{"compound": "PdBe4", "space_group": "P-4m2", "system": "Be and Pd on each other's sites, charge: 0", "method": "ML-r2SCAN", "antisite pair formation energy (nearby sites) [eV]": 1.0}
{"compound": "CsPdCl3", "space_group": "Ibam", "method": "ML-r2SCAN+rVV10", "conduction-band effective mass [m₀]": 2.3}